Output of a DFT surrogate for possibly hypothetical materials (not simulated directly)

Cu₃NbSe₄ (110)/CsHgF₃ (100); ML-r2SCAN+rVV10 with HSE06 band edges; valence band offset Ev(Cu₃NbSe₄) − Ev(CsHgF₃): 1.31 eV
RbCl (100)/BaGeO₃ (001); ML-r2SCAN+rVV10 with HSE06 band edges; valence band offset Ev(RbCl) − Ev(BaGeO₃): -0.39 eV